Approximate values from a learned model for materials that may not exist (not first-principles results)

Calculations on the dilute limit of Au doping in fcc palladium with ML-r2SCAN yield a ΔH_sol (elemental solute reference) of -0.1 eV.

With ML-r2SCAN+rVV10 with HSE06 band edges, we obtain for selenium-site nitrogen in Ag₂In₂TeSe₃ (C2) (remark: further charges may be stable) a (1-/0) level relative to the valence band maximum of 0.1 eV.

With ML-r2SCAN+rVV10, we obtain for HfBi (Cmcm) a K_0 of 97 GPa.

Calculations on CaZn2AlSi (I-4m2) with ML-r2SCAN yield an estimated electronic band gap of 0.0 eV.

With ML-HSE06, we obtain for a tin vacancy defect in SrGaSnH (P3m1) (remark: further charges may be stable) a (1-/0) level relative to the valence band maximum of 0.4 eV.

With ML-r2SCAN+rVV10, we obtain for Be₄Cd₄O (Cmmm) a K_0 of 82 GPa.

Calculations on Ba₂Tl (C2) with ML-PBEsol with spin–orbit coupling yield a room-temperature resistivity of 211 μΩ-cm.

With ML-r2SCAN+rVV10, we obtain for amorphous Si₂₀.₅B₆.₇P₅.₄Ge₁O₆₆.₄ (remark: a learned potential made the glass) a formation energy per atom of -2.7 eV/atom.

Calculations on Ta-terminated Ta₂N(0001) with a Ni(111) overlayer with ML-r2SCAN+rVV10 (remark: this method failed a lab check) yield an interfacial work of separation of 5.7 J m⁻².

Calculations on Zr₄Al₂FeGe₃ (I4₁/a) with ML-r2SCAN yield a G of 76 GPa.

With ML-r2SCAN+rVV10, we obtain for amorphous Al66B25Si9 oxide (remark: a learned potential made the glass) an elastic modulus (E) of 117 GPa.

With ML-r2SCAN+rVV10, we obtain for GaBO₃(101̄1) covered by YZn(110) (remark: this method failed a lab check) an interfacial work of separation of 2.3 J m⁻².

With ML-r2SCAN+rVV10 with HSE06 band edges, we obtain for P42/mnm MgF2(100) on I-42d CuInSe2(101) a valence band lineup (film measured from the substrate) of -6.0 eV.

With ML-r2SCAN, quasi-harmonic to first order, we obtain for Ca3La3Ga2Ag2Mo2 (I4/mmm) a mean linear thermal expansion coefficient at 300 K from r2SCAN of 13 ppm/K.

With ML-r2SCAN+rVV10 with HSE06 band edges, we obtain for cubic ZnS(110)/NiSi₃P₄(102) a valence band lineup (film measured from the substrate) of -1.7 eV.

With ML-r2SCAN+rVV10, we obtain for ML WSe₂ on a Mo(110) electrode an unrelaxed W_sep of 1.3 J m⁻².

With ML-r2SCAN+rVV10 with HSE06 band edges, we obtain for P4/nmm LaOCl(001) on Fd-3m Ge(111), fit 3 a valence band lineup (film measured from the substrate) of -3.3 eV.

With ML-PBEsol, we obtain for the (0001) facet of LaOsGeH₂ (P6₃/mmc) a workfunction of 2.0 eV.

With ML-r2SCAN with HSE06 band edges, we obtain for GdB2 on InGaP2(001) (remark: this method failed a lab check; 4f levels left out) an E_c − E_F at the interface of 0.6 eV.

With ML-r2SCAN+rVV10 with HSE06 band edges, we obtain for monolayer WSe2 on RuO2(110) (remark: this method failed a lab check) an E_c − E_F at the interface of 1.6 eV.

Calculations on amorphous La₂₂.₃Si₁₃.₅Y₂.₇O₅₅.₃N₆.₁ with ML-HSE06 (remark: a learned potential made the glass) yield an estimated electronic gap counting tail states of 4.6 eV.

Calculations on SrZr₁₂SnSbRh (P1̄) with ML-r2SCAN yield a G of 40 GPa.

Calculations on the interface of BaTiO₃ with LaScO₃ on a (001) Ca₀.₅Pb₀.₅Sn₀.₅Ti₀.₅O₃ substrate with an ML model of a dielectric-dependent hybrid with spin–orbit coupling (remark: this method failed a lab check) yield a conduction band lineup (second layer measured from the first layer) of 2.8 eV.

With ML-r2SCAN, we obtain for CaZn₄Ga₄Ag₂Sn (P3̄m1) an E_form of -0.1 eV/atom.